Within an ML model of a learned potential, amorphous Al70As30 oxide is found to have a mass density of 3.28 g cm⁻³.

Within an ML model of a learned potential, glassy (Y2O3)0.57(La2O3)0.15(Al2O3)0.15(SiO2)0.131 is found to have a mass density of 4.84 g cm⁻³.

Within an ML model of a learned potential, glassy Si0.49Y0.28Ta0.23O1.36N0.41 is found to have a mass density of 4.77 g cm⁻³.

Within an ML model of a learned potential, glassy (SiO2)0.802(Sc2O3)0.198 is found to have a mass density of 2.61 g cm⁻³.

Within an ML model of a learned potential, glassy Ga10Te44Se46 (at.%) is found to have a mass density of 5.07 g cm⁻³.

glassy (Al2O3)0.566(La2O3)0.179(Ta2O5)0.142(SiO2)0.113 was studied in an ML model of a learned potential, where its mass density equals 4.67 g cm⁻³.

Within an ML model of a learned potential, amorphous Ba41Ge37Al13Hf9 oxide is found to have a mass density of 4.54 g cm⁻³.

Within an ML model of a learned potential, glassy Si0.73Ta0.27O1.28N0.57 is found to have a mass density of 4.05 g cm⁻³.

Within an ML model of a learned potential, glassy Si0.5Mg0.5O1.37N0.09 is found to have a mass density of 2.66 g cm⁻³.

glassy (Al2O3)0.299(SrO)0.532(SiO2)0.169 was studied in an ML model of a learned potential, where its mass density equals 3.52 g cm⁻³.

Within an ML model of a learned potential, amorphous Sb51Y45Sr4 oxide is found to have a mass density of 4.83 g cm⁻³.

Within an ML model of a learned potential, glassy Ge23Si10Te67 (at.%) is found to have a mass density of 4.98 g cm⁻³.

amorphous Ga17Si18Ge16S42Se7 was studied in an ML model of a learned potential, where its mass density equals 3.03 g cm⁻³.

Within an ML model of a learned potential, glassy Ge13As25Se35S27 (at.%) is found to have a mass density of 3.56 g cm⁻³.

Within an ML model of a learned potential, glassy Ge10Si11Se79 (at.%) is found to have a mass density of 3.67 g cm⁻³.

Within an ML model of a learned potential, glassy Ge27As15Se58 (at.%) is found to have a mass density of 4.12 g cm⁻³.

Within an ML model of a learned potential, glassy Si19Te14Se67 (at.%) is found to have a mass density of 3.81 g cm⁻³.

Within an ML model of a learned potential, glassy Ta0.46Si0.39La0.15O1.68N0.32 is found to have a mass density of 5.59 g cm⁻³.

Within an ML model of a learned potential, glassy GeO2–Sc2O3 (94.7 mol% GeO2, 5.3 mol% Sc2O3) is found to have a mass density of 3.23 g cm⁻³.

amorphous Ge52Sb3Al5Se23Te17 was studied in an ML model of a learned potential, where its mass density equals 4.89 g cm⁻³.

glassy (Ta2O5)0.333(SiO2)0.611(La2O3)0.056 was studied in an ML model of a learned potential, where its mass density equals 4.91 g cm⁻³.

Within an ML model of a learned potential, amorphous As58Y31La11 oxide is found to have a mass density of 4.51 g cm⁻³.

amorphous Mg66Si34 oxynitride with 9% N was studied in an ML model of a learned potential, where its mass density equals 2.81 g cm⁻³.

glassy Ge12Te5S83 (at.%) was studied in an ML model of a learned potential, where its mass density equals 2.41 g cm⁻³.

glassy Si0.91Mg0.09O1.77N0.09 was studied in an ML model of a learned potential, where its mass density equals 2.30 g cm⁻³.

Within an ML model of a learned potential, glassy As35Se18S47 (at.%) is found to have a mass density of 3.25 g cm⁻³.

glassy Si0.33Ta0.32Y0.3Sc0.05O0.99N0.66 was studied in an ML model of a learned potential, where its mass density equals 5.65 g cm⁻³.

glassy (Al2O3)0.515(SiO2)0.303(SrO)0.182 was studied in an ML model of a learned potential, where its mass density equals 2.98 g cm⁻³.

amorphous Sn34Ga5S61 was studied in an ML model of a learned potential, where its mass density equals 4.04 g cm⁻³.

glassy (Y2O3)0.344(Ta2O5)0.2(SiO2)0.4(Al2O3)0.056 was studied in an ML model of a learned potential, where its mass density equals 5.19 g cm⁻³.

Within an ML model of a learned potential, amorphous As57Mg43 oxynitride with 6% N is found to have a mass density of 3.58 g cm⁻³.

Within an ML model of a learned potential, glassy Si0.55Mg0.45O1.07N0.32 is found to have a mass density of 2.72 g cm⁻³.